Estimates, from a fitted model

# ML-estimated fusion temperature [K]; ML-estimated Debye temperature [K]; ML-estimated formation energy [eV atom⁻¹]; ML-estimated hardness [GPa]
Li₀.₀₈Mg₀.₉₂SnF₆ 1160 360 -3.17 2.7
EuGdAgTe₃ 1384 170 -1.35 1.4
SrRh (space group Pm-3m) 1252 200 -0.19 1.9
Y₂₆Ga₉Ru₈ 1284 260 -0.53 4.5
Ti₂C₃N₃Cl₁₁ 339 170 -0.81 1.2
LaHSe2 1110 210 -1.48 2.1
GaPtSi 1177 260 -0.56 6.8
Bi1.44Y0.56O3 1435 270 -1.95 4.1